## Zr<sub>4</sub>TeC<sub>2</sub>Sb [P-6m2]
ML-r2SCAN results
DOS at the Fermi level (SOC included): 0.391 per eV per atom

## Sn<sub>2</sub>Ba<sub>2</sub>Ge [C2/m]
ML-r2SCAN results
DOS at the Fermi level (SOC included): 0.362 per eV per atom

## Rh<sub>3</sub>Ga<sub>5</sub>Nb<sub>3</sub>Ta [P2<sub>1</sub>/m]
ML-r2SCAN results
DOS at the Fermi level (SOC included): 0.420 per eV per atom

## ScHfAs<sub>2</sub>S<sub>2</sub> [R-3]
ML-r2SCAN results
DOS at the Fermi level (SOC included): 0.235 per eV per atom

## SnZn<sub>3</sub>Ni<sub>4</sub>Sr<sub>2</sub> [P-4m2]
ML-r2SCAN results
DOS at the Fermi level (SOC included): 0.553 per eV per atom

## Pt<sub>14</sub>Ni<sub>5</sub>InHo<sub>2</sub> [F222]
ML-r2SCAN results
DOS at the Fermi level (SOC included): 0.72 per eV per atom

## Pt5GaP [P4/mmm]
ML-r2SCAN results
DOS at the Fermi level (SOC included): 0.145 per eV per atom

## MoNb<sub>3</sub>TaSc<sub>5</sub> [I4/mcm]
ML-r2SCAN results
DOS at the Fermi level (SOC included): 1.15 per eV per atom